Output of a DFT surrogate for materials that may not exist.

Q: What does ML-DFT-r2SCAN give for the (11-21) surface plane of Cs$_4$Cu$_6$S$_5$ (P31m, #157) (from the bulk band edges)?
A: The ionization energy is 3.81 eV.

Task: estimate the ML-DFT-r2SCAN result for the (11-20) surface of Be3B13N15 (R3m) (from the bulk band edges).
Answer: ionization energy 6.23 eV

Q: What does ML-DFT-HSE06 give for the (010) surface plane of InGa$_2$As$_3$ (Cc, #9) (from the bulk band edges)?
A: The ionization energy is 5.24 eV.

Task: estimate the ML-DFT-r2SCAN result for the (100) surface of Tl7Ag7Te2Se8 (P21/c) (from the bulk band edges).
Answer: ionization energy 4.61 eV

Task: estimate the ML-DFT-HSE06 result for the (10-1) surface plane of Co$_5$O$_6$ (C2/m, #12) (from the bulk band edges).
Answer: ionization energy 5.75 eV

Task: estimate the ML-DFT-HSE06 result for the (110) surface plane of Cu$_4$HfS$_4$ (I-42m, #121) (from the bulk band edges).
Answer: ionization energy 5.92 eV

Task: estimate the ML-DFT-HSE06 result for the (001) surface plane of Sm$_2$ZrTi$_8$O$_{20}$ (P2$_1$2$_1$2$_1$, #19) (from the bulk band edges) (remark: 4f levels left out).
Answer: ionization energy 4.08 eV

Task: estimate the ML-DFT-r2SCAN result for the (021) surface plane of RaV$_2$O$_6$ (Cmmm, #65) (from the bulk band edges).
Answer: ionization energy 7.20 eV

Task: estimate the ML-DFT-HSE06 result for the (010) surface of Tb2CuC4O12 (P-1) (from the bulk band edges) (remark: 4f levels left out).
Answer: ionization energy 8.49 eV

Q: What does ML-r2SCAN+rVV10 give for the (10-1) surface plane of Be$_3$F$_8$ (P2$_1$/c, #14) (from the bulk band edges)?
A: The ionization energy is 10.83 eV.

Task: estimate the ML-DFT-HSE06 result for the (130) surface plane of ordered Mg$_{0.2}$Hg$_{0.4}$Cd$_{0.4}$Te (Ibam, #72) (from the bulk band edges).
Answer: ionization energy 5.62 eV

Task: estimate the ML-DFT-r2SCAN result for the (010) surface of Cs3MgPb4 (Cmcm) (from the bulk band edges).
Answer: ionization energy 1.92 eV

Q: What does ML-DFT-r2SCAN give for the (11-1) surface plane of ScZnB$_4$F$_{17}$ (C2/c, #15) (from the bulk band edges)?
A: The ionization energy is 10.80 eV.

Q: What does ML-DFT-HSE06 give for the (010) surface of SiGeS6 (Cmcm) (from the bulk band edges)?
A: The ionization energy is 6.30 eV.

Task: estimate the ML-DFT-r2SCAN result for the (100) surface of Li3AsO4 (Pmn21) (from the bulk band edges).
Answer: ionization energy 6.81 eV

Task: estimate the ML-DFT-HSE06 result for the (010) surface plane of Ge$_2$Se$_3$ (Cmc2$_1$, #36) (from the bulk band edges).
Answer: ionization energy 5.46 eV

Task: estimate the ML-DFT-r2SCAN result for the (3-1-21) surface plane of Te$_3$Se$_3$ (R3, #146) (from the bulk band edges).
Answer: ionization energy 5.10 eV

Q: What does ML-DFT-HSE06 give for the (211) surface plane of trirutile-type NiSb$_2$O$_6$ (from the bulk band edges)?
A: The ionization energy is 8.68 eV.

Task: estimate the ML-DFT-HSE06 result for the (10-11) surface of HfZn2SO3 (P63/mmc) (from the bulk band edges).
Answer: ionization energy 5.98 eV

Task: estimate the ML-DFT-r2SCAN result for the (01-1) surface plane of Mg$_3$Sn$_4$Ge$_2$N$_2$O$_{12}$ (P1, #1) (from the bulk band edges).
Answer: ionization energy 6.77 eV

Task: estimate the ML-DFT-HSE06 result for the (110) surface plane of MgSn$_2$O$_5$ (Fmm2, #42) (from the bulk band edges).
Answer: ionization energy 7.99 eV

Task: estimate the ML-DFT-r2SCAN result for the (110) surface plane of kappa-AlF$_3$ (from the bulk band edges).
Answer: ionization energy 11.51 eV

Task: estimate the ML-DFT-HSE06 result for the (01-12) surface of NaZr2(AsO4)3 (R-3c) (from the bulk band edges).
Answer: ionization energy 9.11 eV

Task: estimate the ML-r2SCAN+rVV10 result for the (111) surface plane of RaSi$_2$P$_2$ (P4$_2$mc, #105) (from the bulk band edges).
Answer: ionization energy 4.01 eV

Q: What does ML-DFT-HSE06 give for the (10-10) surface of NaLaBe2H8 (P-3) (from the bulk band edges)?
A: The ionization energy is 6.40 eV.

Q: What does ML-DFT-HSE06 give for the (110) surface plane of Hg$_2$CaTe$_3$ (Cmc2$_1$, #36) (from the bulk band edges)?
A: The ionization energy is 5.56 eV.

Task: estimate the ML-DFT-HSE06 result for the (100) surface plane of orthorhombic antiperovskite Ba$_3$GeO (from the bulk band edges).
Answer: ionization energy 1.77 eV

Q: What does ML-DFT-HSE06 give for the (10-10) surface of NaHg2O2Cl (P6222) (from the bulk band edges)?
A: The ionization energy is 6.79 eV.

Task: estimate the ML-DFT-r2SCAN result for the (100) surface plane of RbKO (P4/nmm, #129) (from the bulk band edges).
Answer: ionization energy 1.86 eV

Q: What does ML-r2SCAN+rVV10 give for the (101) surface of Al2Po5 (I4/m) (from the bulk band edges)?
A: The ionization energy is 5.18 eV.

Q: What does ML-DFT-r2SCAN give for the (010) surface plane of Cs$_2$NaCr(CN)$_6$ (P2$_1$/c, #14) (from the bulk band edges)?
A: The ionization energy is 6.77 eV.

Task: estimate the ML-DFT-r2SCAN result for the (111) surface plane of HfP$_2$O$_7$ (Pa-3, #205) (from the bulk band edges).
Answer: ionization energy 9.38 eV